Within ML-r²SCAN+rVV10, a-In₂₄Se₄₃S₃₃ (remark: a learned potential made the glass) is found to have an energy of formation ΔEf of -0.29 eV/atom. Within ML-HSE06 hybrid DFT, a-Si₈As₄₀Sb₄S₄₈ (remark: a learned potential made the glass) is found to have an estimated Eg (without band tails) of 2.45 eV. Within ML-r²SCAN+rVV10, NiSbY (space group P6̄2m, no. 189) is found to have a bulk modulus B of 103 GPa. Within ML-r²SCAN+rVV10, orthorhombic Cu₃Sn(100) grown on cubic Li₂O(111) (remark: this method failed a lab check) is found to have a work of separation W_sep of 0.48 J/m².